{"compound": "phosphorus in nickel at 650 K", "method": "ML-r²SCAN", "intergranular segregation free energy [eV]": -1.0}
{"compound": "zinc in aluminum at 500 K", "method": "ML-r²SCAN", "intergranular segregation free energy [eV]": -0.2}
{"compound": "Zr in Pt at 500 K", "method": "ML-r²SCAN", "intergranular segregation free energy [eV]": -0.2}
{"compound": "thallium in aluminum at 400 K", "method": "ML-r²SCAN", "intergranular segregation free energy [eV]": -0.8}
{"compound": "platinum in tungsten at 850 K", "method": "ML-r²SCAN", "intergranular segregation free energy [eV]": -1.7}
{"compound": "rhenium in copper at 400 K", "method": "ML-r²SCAN", "intergranular segregation free energy [eV]": -0.3}
{"compound": "Ge in Co at 600 K", "method": "ML-r²SCAN", "intergranular segregation free energy [eV]": -0.3}
{"compound": "iodine in nickel at 550 K", "method": "ML-r²SCAN", "intergranular segregation free energy [eV]": -1.3}
{"compound": "Ba in Ti at 750 K", "method": "ML-r²SCAN", "intergranular segregation free energy [eV]": -0.6}
{"compound": "H in Al at 900 K", "method": "ML-r²SCAN", "intergranular segregation free energy [eV]": -0.2}
{"compound": "palladium in tantalum at 550 K", "method": "ML-r²SCAN", "intergranular segregation free energy [eV]": -0.5}
{"compound": "Be in Cu at 650 K", "method": "ML-r²SCAN", "intergranular segregation free energy [eV]": -0.4}